Q: What does ML-r2SCAN meta-GGA give for Nb$_5$Mn$_4$P$_4$ (space group I4/m)?
A: The atomization energy per atom is 5.33 eV atom⁻¹.

Task: estimate the ML-r2SCAN meta-GGA result for Hf$_{24}$Mn$_4$SiSn$_3$ (space group P-6m2).
Answer: DOS at E$_F$ with SOC 0.71 per eV per atom

Q: What does ML-r2SCAN meta-GGA give for NbWIr$_6$ (space group P-6m2)?
A: The ε$_2$ at 2 eV excluding the intraband (Drude) term is 31.1.

Q: What does ML-r2SCAN meta-GGA give for Ni$_2$As (space group Cmc2$_1$)?
A: The R(633 nm) is 58.0 %.

Q: What does ML-r²SCAN+rVV10 shifted to the HSE06 gap give for B$_{15}$H$_{22}$Al$_2$ (space group P2$_1$)?
A: The ideal PCE at 0.5 μm absorber thickness (direct transitions only) is 2.0 %.

Task: estimate the ML-r2SCAN meta-GGA result for Heusler Ni$_2$ZrAl.
Answer: E 116 GPa

Task: estimate the ML-r²SCAN+rVV10 result for Ni$_2$TeS (space group R3m).
Answer: ε$_2$ at 1 eV excluding the intraband (Drude) term 30.8

Q: What does ML-r²SCAN+rVV10 give for GaGeS3 (space group P-31m) (at 300 K)?
A: The heat-carrier mean free path (median) is 43 nm.

Q: What does ML-r2SCAN meta-GGA give for MgTaNbO6 (space group P63)?
A: The IR intensity summed over all modes is 13375 km/mol.

Task: estimate the ML-r²SCAN+rVV10 shifted to the HSE06 gap result for C12H12Cl4As2Pd (space group P-1).
Answer: direct absorption coefficient at 589 nm 0.0 per μm

Task: estimate the ML-r2SCAN meta-GGA result for the Cs$_3$In$_2$As$_3$(1 1 1) surface (space group Cmme) (from the bulk band edges).
Answer: CBM depth below vacuum 1.82 eV

Q: What does ML-r2SCAN meta-GGA give for La$_2$Ni$_3$AlGa$_4$ (space group P-4m2)?
A: The R(633 nm) is 53.7 %.